Fr2RbRuF6 (No. 225) was studied in ML-r²SCAN, where its rate of change of the band gap with pressure equals -5 meV/GPa. Within ML-r²SCAN, CdZr(AsO4)2 (No. 8) is found to have a rate of change of the band gap with pressure of 36 meV/GPa.